Surrogate-model predictions

* monoclinic HfO$_{2}$, K–vacancy complex (K$_\text{i}$–Va$_\text{O}$): estimated DFT-HSE06 binding energy (positive if they attract) (v_O(0) + K_i(+1) → v_O–K_i(+1)) 0.66 eV
* corundum (Al$_{2}$O$_{3}$), N–K complex (N$_\text{i}$–K$_\text{Al}$): ML-predicted DFT-HSE06 binding energy (positive if they attract) (K_Al(-2) + N_i(0) → K_Al–N_i(-2)) 0.45 eV